At the ML-HSE06 + spin-orbit coupling level, the InGaAs (43.75% In)/InAlP (62.5% In) heterojunction, pseudomorphic on GaSb(001) (remark: this method failed a lab check) shows a valence band offset ΔEv (positive if lower in the second layer) of 0.46 eV.
According to an ML model of a dielectric-dependent hybrid + spin-orbit coupling, β-In0.5Ga1.5O3/β-AlGaO3 on β-Al0.5Ga1.5O3(−201) (remark: this method failed a lab check) has a conduction band offset ΔEc (positive if lower in the first layer) of 1.11 eV.
According to ML-HSE06 hybrid DFT, K₅H₂Br₃ (#12) has an ε∞ of 2.46.
According to ML-r²SCAN+rVV10, Sr6Hf2Pt3O16 (Cmmm) (remark: without LO-TO splitting) has a highest Γ-point phonon frequency of 815 cm-1.
At the ML-r²SCAN+rVV10 with HSE06 band edges level, the Rh(001)–ZrSiO₄(101) interface shows a ΦBn of 3.21 eV.
According to ML-r²SCAN+rVV10 with HSE06 band edges, the point defect Hg_Mg in HgMg₂Se₃ (#9) (in the growth that favours it most) (remark: further charges may be stable) has an energy of defect formation with the Fermi level at the gap centre of 0.05 eV.
At the ML-r2SCAN meta-GGA level, Zr5Pa4Zn6N9 (I23) shows a bulk modulus B of 168 GPa.
At the ML-r2SCAN meta-GGA level, RuO2 on AlP(110) shows a specific interface energy γi of -4.57 J/m^2.
At the ML-r²SCAN+rVV10 level, an isolated Ta impurity in antimony (#166) shows a solution energy relative to the elemental solute of 2.27 eV.
At the ML-HSE06 + spin-orbit coupling level, In0.0625Al0.625Ga0.3125N/In0.125Ga0.875N on GaN(10−10) (remark: this method failed a lab check) shows a conduction band offset ΔEc (positive if lower in the first layer) of -0.75 eV.
According to ML-r2SCAN meta-GGA, La₈In₄Ni₃Sn (#157) has an unscreened plasma frequency of 1.65 eV.
At the ML-r²SCAN+rVV10 level, monolayer antimonene on Ir(110) shows a work of separation without relaxation of 3.72 J/m^2.
At the ML-r²SCAN and HSE06 level, AlRuPO₆ (#102) shows an ε∞ of 5.06.
At the ML-r2SCAN meta-GGA level, GdMoAl (Amm2) shows a predicted energy band gap of 0.00 eV.
According to ML-r2SCAN meta-GGA, O-terminated diamond(001) contacted by TiCu₂Al has a specific interface energy γi of -4.33 J/m^2.
According to ML-r2SCAN meta-GGA, Y₂Zn(SO₄)₂(TeO₃)₂ (#2) (at 300 K) has a kL (no isotope scattering) of 1.54 W/(m K).
According to an ML model of the study of adsorption in HSE06 (starting from r²SCAN+rVV10's structures), the (201) surface plane of Hf₆Zr₄Ni₂Pd₃Pt₅ (#123) has a ΔE_ads(CO) at the HSE06 level of -2.40 eV.
According to ML-HSE06 hybrid DFT, Ra₃SrBiO₆ (#148) has an ε∞ of 4.20.
At the ML-r²SCAN with HSE06's shift level, amorphous Hf56Sc33Si11 oxynitride with 39% N (remark: a learned potential made the glass; this method failed a lab check) shows a predicted Tauc gap energy ET of 3.60 eV.
According to ML-r2SCAN meta-GGA, largely disordered La3Pt on amorphous HfO2 (remark: a learned potential made the glass; this method failed a lab check) has a Φm,eff of 3.32 eV.
According to an ML model of the study of a defect (r²SCAN, against HSE06's band edges), the point defect Caᵢ in ordered Sc₀.₁₂₅Ga₀.₈₇₅N (#8) (remark: further charges may be stable) has an E_f(defect) at EF = (EV + EC)/2 for the most favorable chemical potentials of 4.06 eV.
At the ML-r2SCAN meta-GGA level, Sc4NiCd3 (P4/mmm) shows an average linear thermal expansivity at T = 300 K of 13.2 10⁻⁶/K.
According to ML-r²SCAN+rVV10, amorphous Si81Zn19 oxide (remark: a learned potential made the glass) has a density ρ of 2.58 g/cm³.
At the ML-r²SCAN+rVV10 with HSE06 band edges level, the Pt(001)–NaTaO₃(001) interface shows a ΦBn of 0.96 eV.
At the ML model of the study of a defect (r²SCAN, against HSE06's band edges) level, the point defect As_Si in KSi₂P₃ (#15) (remark: further charges may be stable) shows an E_f(defect) at EF = (EV + EC)/2 for the most favorable chemical potentials of 1.12 eV.
According to ML-HSE06 + spin-orbit coupling, the InGaSb (31.25% In)/InAlSb (37.5% In) heterojunction, pseudomorphic on AlAs(001) (remark: this method failed a lab check) has a valence band offset ΔEv (positive if lower in the second layer) of 0.28 eV.
At the ML-r²SCAN+rVV10 with HSE06 band edges level, the AgTcO₄(001)/Cs₂Se₃(010) interface shows a valence band offset ΔEv (positive if lower in the substrate) of -1.91 eV.
According to ML-r²SCAN+rVV10 with HSE06 band edges, monolayer WS2 on Fe(110) (remark: this method failed a lab check) has a ΦBn of 0.78 eV.
According to ML-r²SCAN+rVV10 with HSE06 band edges, the point defect As_Si in Ag₂HgSiTe₂Se₂ (#5) (remark: further charges may be stable) has an E(+/0) - E_VBM of 0.66 eV.
According to ML-DFT (PBEsol), La₇Ni₃ (#186) has a shear modulus μ of 11.6 GPa.
At the ML-r2SCAN meta-GGA level, TlNbO3 (R-3) (remark: without LO-TO splitting) shows a highest Γ-point phonon frequency of 779 cm-1.
According to ML-r²SCAN on a learned potential's paths, Pt vacancy migration in Pt₂B (#58) (path: the easiest) has a migration energy barrier of 1.34 eV.